Estimates for ideal, clean interfaces

surrogate r2SCAN+rVV10 run on rock salt-structured ScN(001) covered by In(101) (remark: this method failed its lab check) finished: work of separation = 0.86 J/m²
surrogate r2SCAN+rVV10 run on Fm-3m Rh(110) on Pm-3n Nb3Sn(111) finished: work of separation = 5.65 J/m²
surrogate r2SCAN+rVV10 run on tugarinovite-structured MoO₂(100) covered by Pb(001) (remark: this method has passed no lab check, and failed one on pairs that react) finished: work of separation = 0.66 J/m²
surrogate r2SCAN+rVV10 run on I4/mmm Y₂BiO₂(101) with a P6̄m2 ZrTe(101̄0) overlayer finished: work of separation = 0.75 J/m²